ML estimates (not first-principles results)

PrCa5S6 (C2/m)
functional: ML-r2SCAN
Drude plasma energy ħΩ_p: 2.74 eV

CdMgSb2Se5 (Pmc21), Cd_i
functional: ML-HSE06
remark: further charges may be stable
donor level (+1/0) above E_v: 1.32 eV

cubic BeS (110) deposited on hexagonal CdSe (0001)A
functional: ML-r2SCAN+rVV10 with HSE06 band edges
VBM of BeS relative to CdSe: -0.98 eV

glassy Sb24Si20Te56
functional: an ML model of a learned potential
density: 5.01 g/cm^3

amorphous SiO2/HfO2 with an oxide layer of 75% Y and 25% Sm
functional: ML-r2SCAN
remark: a learned potential made the glass; this method failed a lab check; the HfO2 is largely crystalline
threshold-voltage change (ΔV_TH): -0.420 V

Ca5GeB2(2 1 3) surface (I4/mcm)
functional: ML-r2SCAN
work function: 2.71 eV

amorphous Si44Y33B15Ni8 oxide
functional: ML-r2SCAN+rVV10
remark: a learned potential made the glass
energy of formation ΔE_f: -3.16 eV/atom

glassy Ga12Sb18Se62Si8
functional: ML-r2SCAN+D3
remark: a learned potential made the glass
per-atom formation energy: -0.35 eV/atom

Y2C (P-3m1), (01-13) surface
functional: ML-r2SCAN
work function: 2.82 eV

YNbIr2Sb2 (Pmn21)
functional: ML-r2SCAN
average linear thermal expansivity at T = 300 K: 7.2 10⁻⁶/K

CdInGaTe4 (I-4)
functional: ML-r2SCAN
static dielectric constant: 11.7

NbPd8K3(0001) surface (P63/mmc)
functional: ML-r2SCAN
surface energy γ: 0.60 J/m²

ZrInTeS (R3m)
functional: ML-r2SCAN
Drude plasma energy ħΩ_p: 3.35 eV

amorphous Sn24In31Se45
functional: ML-r2SCAN+rVV10
remark: a learned potential made the glass
energy of formation ΔE_f: -0.36 eV/atom

amorphous SiO2/HfO2 with a mixed-oxide dipole layer (75% Cs, 25% Al)
functional: ML-r2SCAN
remark: a learned potential made the glass; this method failed a lab check; the HfO2 is largely crystalline
threshold-voltage change (ΔV_TH): -1.750 V

GaLu6La2 (I4/mmm)
functional: ML-r2SCAN
predicted bandgap energy: 0.00 eV

bilayer FeI3
functional: ML-r2SCAN+rVV10
remark: this method failed a lab check
energy per unit area required to separate the layers: 0.215 J/m²

Hf2Ti9Mn3O27 (R-3m), (10-14) surface
functional: ML-r2SCAN+U
ionisation energy: 6.27 eV

glassy B15Ge45In14Se26
functional: ML-r2SCAN+rVV10
remark: a learned potential made the glass
elastic modulus: 58 GPa

Be3ScN3 (P63/mmc), Sc migration by the vacancy mechanism, charge: 1, path: the easiest
functional: ML-HSE06 on a learned potential's paths
migration barrier E_m: 2.63 eV

InY3Te6 (I41/amd)
functional: ML-r2SCAN
static dielectric constant: 14.7

Sc3YGe6N8 (Imm2)
functional: ML-r2SCAN
enthalpy of formation: -0.84 eV/atom

GaIn7P8 (F-43m), F_i
functional: an ML model of the study of a defect (r2SCAN+rVV10, against HSE06's band edges)
remark: further charges may be stable
E_f(defect) at E_F = (E_V + E_C)/2 for the most favorable chemical potentials: 0.90 eV

Mn5Tl3Cu3PAuSe10 (P21)
functional: ML-r2SCAN
electron effective mass: 1.43 m₀